Calculated results with some random noise added

m-HfO2, Lu on Hf's site next to W on Hf's site
functional: approximate HSE06
thermodynamic charge transition level (+1/0) from the valence band: 3.35 eV

monoclinic ZrO2 (space group P21/c), complex of substitutional Al on the Zr sublattice and a Mg atom occupying a Zr site
functional: approximate HSE06
complex binding energy with E_F at mid-gap: -0.18 eV

β-Si3N4, Ti on the Si site
functional: approximate HSE06
(0/-1) level measured from the valence band maximum: 3.44 eV

w-AlN, nearest-neighbour configuration of Li on the Al sublattice and B on the Al sublattice
functional: approximate HSE06
energy of the -1/-2 transition above the valence band top: 2.65 eV